Machine-learning estimates, not calculations

| compound | symmetry | case | theory | remark | result |
|---|---|---|---|---|---|
| IGZO | P2/m, monoclinic | interstitial vanadium diffusion, ordered crystalline, +2 charge state | ML-HSE06 | - | migration barrier 1.13 eV |
| hexagonal GaN | - | nearest-neighbour configuration of an extra Na atom between lattice sites and Hf occupying one Ga site | ML-estimated HSE06 | - | binding energy (positive if they attract) (Hf_Ga(+1) + Na_i(+1) → Hf_Ga–Na_i(+2)) -0.38 eV |
| α-quartz SiO2 | - | Zn replacing a Si atom next to a vacant O site | ML-estimated HSE06 | - | binding energy (Fermi level at mid-gap) 2.29 eV |
| cubic Sc2O3 | Ia-3 | single Hf atom replacing Sc directly beside an interstitial K atom | ML-estimated HSE06 | - | pair binding energy at total charge +2 -0.16 eV |
| ferroelectric orthorhombic HfO2 | - | Sr atom occupying a Hf site next to an extra, interstitial Cr atom | ML-HSE06 | - | binding energy (positive if they attract) (Sr_Hf(-2) + Cr_i(0) → Sr_Hf–Cr_i(-2)) 0.43 eV |
| β-Ga2O3 | - | N_O substitution paired with a Ta atom occupying a Ga site | ML-estimated HSE06 | shallow levels aren't counted | +4/+3 thermodynamic level (from VBM) 0.33 eV |
| zinc-blende ZnS | F-43m | Si_S-H_i complex | estimated HSE06 | shallow levels aren't counted | ε(+1/0) above the valence band maximum 0.9 eV |
| rhombohedral LaAlO3 | - | Al vacancy beside Re on the La site | ML-predicted HSE06 | - | binding energy of the pair in charge state -1 1.35 eV |
| BAs | F-43m | Ca_B + V_B complex [0], zinc-blende | surrogate HSE06 | - | long-range migration barrier 3.75 eV |
| zinc-blende AlAs | - | vacancy-mediated F_As (V_As partner) in the +3 charge state | estimated r2SCAN | - | migration barrier 2.4 eV |
| SrTiO3 | - | 0 state of interstitially diffusing Ni, tetragonal | ML-predicted r2SCAN | - | migration barrier 1.28 eV |
| rutile SnO2 | - | complex of an extra C atom between lattice sites and one Mg atom in place of a host Sn atom at nearest-neighbour separation | surrogate HSE06 | - | binding energy (positive if they attract) (Fermi level at the valence band's top) 2.4 eV |
| Al2O3 | C2/m | +3 state of Sb on interstitial sites, θ-phase | ML-predicted HSE06 | - | kinetic barrier to long-range diffusion 1.43 eV |
| wurtzite ZnO | P63mc | nearest-neighbor pair of Ti in place of one Zn atom and In replacing a Zn atom | ML-estimated HSE06 | - | binding energy associated with In_Zn(+1) + Ti_Zn(+1) → In_Zn–Ti_Zn(+2) -0.46 eV |
| 4H-SiC | - | fluorine substituting for carbon next to a manganese interstitial | ML-HSE06 | - | E_B (neutral) 2.58 eV |
| cubic In2O3 | - | Ba in place of one In atom paired with Si at an In site | surrogate HSE06 | - | binding energy (positive if they attract) (Fermi level at the host's own trapped hole's level) 0.92 eV |
| HfZrO4 | Pc | single O atom replacing Zr directly beside an empty O lattice site, an ordered alloy | ML-predicted HSE06 | - | fixed-charge binding energy for O_Zr(-2) + v_O(0) → O_Zr–v_O(-2) 2.32 eV |
| Si3N4 | P63/m | Fe interstitial carrying total charge +2, β-phase | ML-HSE06 | - | energy barrier for diffusion (excluding formation) 0.38 eV |
| wurtzite AlN | P63mc | S on N's site next to Sn on Al's site | surrogate HSE06 | shallow levels aren't counted | charge transition level (+2/0) below the conduction band minimum 2.04 eV |
| CuAu-I ordered InGaAs2 | P-4m2 | substitutional manganese on the gallium sublattice beside carbon on the arsenic site, an ordered alloy | ML-HSE06 | shallow levels aren't counted | (-1/-2) level measured from the valence band maximum 0.53 eV |
| zinc-blende InP | - | single Ti atom replacing In adjacent to an interstitial H atom | ML-estimated HSE06 | shallow levels aren't counted | transition level below conduction band (+1/0) 0.29 eV |
| Si2N2O | Cmc21 | Sn_Si-Mn_i pair | ML-estimated HSE06 | - | binding energy (positive if they attract) (Sn_Si(0) + Mn_i(0) → Sn_Si–Mn_i(0)) 0.94 eV |
| germanium | - | Zn_Ge substitutional defect next to Cl at a site normally held by Ge | ML-predicted HSE06 | - | binding energy (Fermi level at the valence band's top) 2.33 eV |
| monoclinic ZrO2 | - | Mn_Zr-Nb_Zr complex | estimated HSE06 | - | fixed-charge binding energy (q = +2) -0.04 eV |